These calculated values have been blurred a little, so none is exact.

The approximate r2SCAN with HSE06 band edges prediction for the φBp of Er3Si5/Si (111), with Ir segregation (remark: this method failed its lab check; 4f levels left out) is about 0.5 eV.
Checked the approximate r2SCAN with hybrid band edges valence band offset (VBO, barrier for holes) for a-HfO1.22N0.52 in contact with 4H-SiC (remark: a learned potential made the glass) and got about 1.86 eV.
The approximate r2SCAN+rVV10 with HSE06 band edges value of the φBp for a film of orthorhombic Co2Si (101) on tetragonal AlInAs2 (100) [zincblende (110)] (remark: this method failed a lab check: a barrier's change between two metals on one substrate) is 1.43 eV.
The entry for a film of hexagonal Mn5Ge3 (10-10) on X1-La2SiO5 (10-1) (remark: this method failed a lab check: a barrier's change between two metals on one substrate) records the approximate r2SCAN+rVV10 with HSE06 band edges φBp as 3.90 eV.
